However they are worded, all statements below give machine-learned estimates of the named method's results, not calculations or measurements. Some random noise has been added.

We consider an interstitial Cu atom at the interface of Ge (110) with an overlayer of La (remark: an idealized interface), for which the ML-estimated r2SCAN meta-GGA best-site segregation energy (interface minus semiconductor interior) is -2.41 eV.
The entry for the CuZn (110)/MgO (110) (rock salt type) interface with O at 6.7 atoms per nm² (remark: this method failed a lab check: a work of adhesion's change between two substrates) records the ML-estimated r2SCAN+rVV10 relaxed film-substrate work of separation as 2.92 J m-2.
For the pairing energy for neutral pair from neutral constituents (positive = bound) of the Cuᵢ–Scᵢ center in cubic diamond (carbon), ML-estimated HSE06 hybrid DFT yields 4.56 eV.
The value we adopt for the ML-estimated r2SCAN meta-GGA energy of segregation (dopant at the optimal interface site minus dopant in the semiconductor) of substitutional Al at the buried interface of Sc-covered Si (001) (remark: an idealized interface) is -1.43 eV.
System: S replacing Ge next to vanadium replacing Si in zinc-blende SiGe (atomically ordered alloy); functional: ML-estimated HSE06 hybrid DFT; complex binding energy (positive if bound) for neutral defects: 1.9 eV.
Next is the Ta (110)-on-BaO-terminated BaTiO3 (001) (cubic perovskite type) interface carrying a sheet density of 8.4e14 S atoms per cm² (remark: this method failed a lab check: a work of adhesion's change between two substrates), where ML-estimated r2SCAN+rVV10 puts the relaxed separation energy per unit area at about 0.9 J m-2.
